Estimates for ideal, clean interfaces

[estimated r²SCAN+rVV10] P6_3/mmc Pt2B(0001) on Pm-3m LaB6(111): work of separation = 2.9 J/m²
[estimated r²SCAN+rVV10] P6_3/mmc Ta4AlC3(0001) on P-3m1 Li2CeP2(0001) (remark: this method failed a lab check: work of separation): work of separation = 2.07 J/m²
[estimated r²SCAN+rVV10] Pnma HfSi(210) on P4/mmm TiAlN2(001) [rock salt (100)]: work of separation = 2.17 J/m²
[estimated r²SCAN+rVV10] C2/m Sr2Ru3O10(10-1) on Fm-3m NdS(100): work of separation = 3.67 J/m²
[estimated r²SCAN+rVV10] I4_1/amd MoB(001) on R-3m CuCrO2(1-102) (remark: this method failed a lab check: work of separation): work of separation = 2.33 J/m²
[estimated r²SCAN+rVV10] R-3 Pd20Te7(11-20) on R-3m Bi2Te3(0001) (remark: this method failed a lab check: work of separation): work of separation = 0.82 J/m²
[estimated r²SCAN+rVV10] Fm-3m Pd(111) on P-3m1 Sb2Te(0001): work of separation = 2.21 J/m²
[estimated r²SCAN+rVV10] I4/mcm Hf2Ge(112) on Pnnm CrB4(001): work of separation = 4.53 J/m²